Machine-learning estimates, not calculations

hexagonal Nb2GaC(0001)/hexagonal LaCu2(10-11) by estimated r2SCAN+rVV10 => work of separation 3.18 J/m^2
Pnma Ru2Si(001) on Fd-3m LaPt2(110) by estimated r2SCAN+rVV10 => work of separation 3.65 J/m^2
pyrite-type PdSb2(111)/cubic Na2S(111) by estimated r2SCAN+rVV10 (remark: this method failed a lab check: work of separation) => work of separation 1.13 J/m^2
half-Heusler HoNiSb(110)/hexagonal InN(11-20) by estimated r2SCAN+rVV10 => work of separation 1.87 J/m^2
β-W(111)/hexagonal Co(10-10) by estimated r2SCAN+rVV10 => work of separation 5.06 J/m^2
bcc Cr(100)/bcc Na(111) by estimated r2SCAN+rVV10 => work of separation 1.01 J/m^2
Cr(110)/polar orthorhombic hafnia-type HfO2(110) interface by estimated r2SCAN+rVV10 (remark: this method failed a lab check: a work of adhesion's change between two substrates) => work of separation 2.32 J/m^2
L21 Co2MnAl(100)/cubic BaSe(100) by estimated r2SCAN+rVV10 (remark: this method failed a lab check: work of separation) => work of separation 1.11 J/m^2
Ru(0001)/W5Si3(101) interface by estimated r2SCAN+rVV10 (remark: this method has passed no lab check, and failed one on pairs that react) => work of separation 5.37 J/m^2
Fm-3m ScAs(100) on P4/nmm PrOI(001) by estimated r2SCAN+rVV10 (remark: this method failed a lab check: work of separation) => work of separation 0.2 J/m^2
Ba(110) on LiCl(001) (rock salt structure) by estimated r2SCAN+rVV10 (remark: this method failed a lab check: a work of adhesion's change between two substrates) => work of separation 0.37 J/m^2
Cmcm ZrSi(001) on Pbcn V2C(110) by estimated r2SCAN+rVV10 => work of separation 3.71 J/m^2
cubic MgAl2O4(100)/cubic BaO(100) by estimated r2SCAN+rVV10 => work of separation 1.62 J/m^2
hexagonal TiB2(0001)/cubic CoSi(111) by estimated r2SCAN+rVV10 => work of separation 5.37 J/m^2
Cu3Au(111)/polar orthorhombic hafnia-type ZrO2(100) interface by estimated r2SCAN+rVV10 (remark: this method failed a lab check: a work of adhesion's change between two substrates) => work of separation 0.81 J/m^2
hexagonal Ru(10-10)/cubic SrPd2(100) by estimated r2SCAN+rVV10 => work of separation 3.21 J/m^2
orthorhombic Cu2GeTe3(010)/orthorhombic ThSe2(101) by estimated r2SCAN+rVV10 (remark: this method failed a lab check: work of separation) => work of separation 0.48 J/m^2
CsCl-type YbIn(111)/cubic ScAs(100) by estimated r2SCAN+rVV10 => work of separation 1.35 J/m^2
cubic GaP(110)/tetragonal AlGaAs2(100) [zincblende (110)] by estimated r2SCAN+rVV10 => work of separation 2.06 J/m^2
Fm-3m CdF2(111) on Pnma TlAgTe(001) by estimated r2SCAN+rVV10 => work of separation 0.34 J/m^2
orthorhombic Ag2BaSnSe4(001)/pyrochlore Ca2Ta2O7(100) by estimated r2SCAN+rVV10 => work of separation 1.01 J/m^2
I4/m Nb4N5(100) on P63/mmc Tl(10-11) by estimated r2SCAN+rVV10 => work of separation 1.12 J/m^2
fcc Pb(110)/stannite Cu2CdSnTe4(001) by estimated r2SCAN+rVV10 (remark: this method failed a lab check: work of separation) => work of separation 0.55 J/m^2
Fd-3m LaRh2(111) on I4/mmm Ba4As2O(101) by estimated r2SCAN+rVV10 (remark: this method failed a lab check: work of separation) => work of separation 1.5 J/m^2
P-3m1 PdTe2(0001) on Cmcm TiSi2(010) by estimated r2SCAN+rVV10 => work of separation 1.88 J/m^2
F-43m NiMnSb(100) on Pnma ZrPtGe(001) by estimated r2SCAN+rVV10 => work of separation 3.41 J/m^2
I4/mmm MoSi2(101) on Pm-3m NiAl(110) by estimated r2SCAN+rVV10 => work of separation 3.53 J/m^2
orthorhombic Pt2Ge3(001)/cubic CuBr(110) by estimated r2SCAN+rVV10 (remark: this method failed a lab check: work of separation) => work of separation 0.69 J/m^2
Fm-3m Ir(100) on P42/mnm MgF2(101) by estimated r2SCAN+rVV10 (remark: this method failed a lab check: work of separation) => work of separation 0.7 J/m^2
Pm-3m HfIr3(110) on I4/mcm TiSb2(112) by estimated r2SCAN+rVV10 => work of separation 4.06 J/m^2
Pm-3n V3Si(111) on C2/c Pd5B2(100) by estimated r2SCAN+rVV10 => work of separation 4.03 J/m^2
anti-ThCr2Si2-type Gd2BiO2(101)/orthorhombic W2C(101) by estimated r2SCAN+rVV10 => work of separation 2.82 J/m^2